Predictions of a model fitted to DFT for known or invented materials.

ML-DFT-r2SCAN run on PtCuAu2 (P4/mmm, No. 123) finished: plasma frequency ωp = 6.95 eV
ML-HSE06+SOC run on In0.5Ga0.5As/Si on Ge(110) (remark: this method failed a lab check) finished: CBO (Si − In0.5Ga0.5As) = -0.09 eV
ML-DD-RSH-CAM run on Ca3Ga2As4 (C2/c, No. 15), Sr_Ga center (remark: further charges may be stable) finished: (0/-) charge transition level above the VBM = 0.00 eV
ML-r2SCAN+rVV10 run on Sc2TeSe2 (C2, No. 5) finished: effective mass of holes = 0.36 m₀
ML-r2SCAN+rVV10 run on Ti0.81Zr0.19O2 glass (remark: a learned potential made the glass) finished: Young modulus = 128 GPa
ML-DFT-r2SCAN run on CaZr4Ni8Ge5 (P-3m1, No. 164) finished: G = 65 GPa
ML-DFT-HSE06 run on KBa2SiO4F (I4/mcm) finished: high-frequency dielectric constant = 2.90
ML-HSE06+SOC run on interface of In0.125Al0.875N with In0.0625Al0.9375N grown on AlN(0001) (remark: this method failed a lab check) finished: CBO (In0.0625Al0.9375N − In0.125Al0.875N) = 0.41 eV
ML-r2SCAN with HSE06's shift run on silicon tantalum oxynitride glass (Ta/(Si+Ta) = 0.13, N/(N+O) = 0.67) (remark: a learned potential made the glass; this method failed a lab check) finished: estimated optical gap E_opt from Tauc extrapolation = 3.65 eV
ML-r2SCAN+rVV10 run on AgAuI4 homobilayer (remark: this method failed a lab check) finished: separation energy per unit area = 0.262 J m-2
ML-DFT-r2SCAN run on Lu2CaO4 (Fd-3m, No. 227), (100) slab finished: IP = 4.69 eV
ML-DFT-HSE06 run on CuInTe2 (I-42d), Sb on Te's site (remark: further charges may be stable) finished: (0/-) charge transition level above the VBM = 0.10 eV
ML-DFT-HSE06 run on amorphous Al53Si31Sc16 oxide (remark: a learned potential made the glass) finished: estimated band gap including tail states = 5.56 eV
ML-DFT-r2SCAN run on Al3NbN4 (Pm-3m, No. 221) finished: αV/3 at 300 K = 8.6 ×10⁻⁶ K⁻¹
ML-DFT-r2SCAN run on V3IrC (Cmcm, No. 63) finished: G = 127 GPa
ML-r2SCAN on a learned potential's paths run on CuSbF7 (Imma), F migration by the interstitial mechanism, charge: -1, path: the easiest finished: migration barrier = 0.47 eV